Task: estimate the ML-r2SCAN+rVV10 with HSE06 band edges result for a hexagonal MoS2(0001)/monoclinic SrGeO3(10-1) stack.
Answer: conduction band offset (MoS2 relative to SrGeO3) -1.25 eV

Task: estimate the ML-r2SCAN+rVV10 with HSE06 band edges result for a tetragonal KInTe2(110)/cubic SiC2N4(100) stack.
Answer: conduction band offset (KInTe2 relative to SiC2N4) -1.91 eV

Q: What does ML-r2SCAN+rVV10 with HSE06 band edges give for a monoclinic LaTaO4(100)/cubic InAs(110) stack, lattice match 2?
A: The conduction band offset (LaTaO4 relative to InAs) is 1.43 eV.

Task: estimate the ML-r2SCAN+rVV10 with HSE06 band edges result for an orthorhombic RuAs2(101)/trigonal HfS2(0001) stack.
Answer: conduction band offset (RuAs2 relative to HfS2) 0.28 eV

Q: What does ML-r2SCAN+rVV10 with HSE06 band edges give for a cubic CsBr(110)/cubic ErNiSb(100) stack (remark: 4f levels left out)?
A: The conduction band offset (CsBr relative to ErNiSb) is 0.77 eV.

Task: estimate the ML-r2SCAN+rVV10 with HSE06 band edges result for R-3m RbHoSe2(0001) on P-3m1 MgBr2(0001) (remark: 4f levels left out).
Answer: conduction band offset (RbHoSe2 relative to MgBr2) 2.54 eV

Q: What does ML-r2SCAN+rVV10 with HSE06 band edges give for a monoclinic TlAsS2(001)/monoclinic Ga2O3(100) stack?
A: The conduction band offset (TlAsS2 relative to Ga2O3) is 0.15 eV.

Q: What does ML-r2SCAN+rVV10 with HSE06 band edges give for an orthorhombic AlInN2(010) [wurtzite (10-10)]/hexagonal YCuO2(11-20) stack?
A: The conduction band offset (AlInN2 relative to YCuO2) is -1.61 eV.

Task: estimate the ML-r2SCAN+rVV10 with HSE06 band edges result for a cubic YN(100)/rhombohedral BaGeF6(10-10) stack, lattice match 2.
Answer: conduction band offset (YN relative to BaGeF6) -0.81 eV

Task: estimate the ML-r2SCAN+rVV10 with HSE06 band edges result for a trigonal ZrSe2(0001)/InSe(0001) (P-6m2) stack.
Answer: conduction band offset (ZrSe2 relative to InSe) -0.45 eV

Task: estimate the ML-r2SCAN+rVV10 with HSE06 band edges result for an orthorhombic BaSiO3(001)/rhombohedral Ba3V2O8(01-15) stack.
Answer: conduction band offset (BaSiO3 relative to Ba3V2O8) 1.48 eV

Task: estimate the ML-r2SCAN+rVV10 with HSE06 band edges result for a cubic NaF(100)/monoclinic SrSiO3(10-1) stack.
Answer: conduction band offset (NaF relative to SrSiO3) 0.98 eV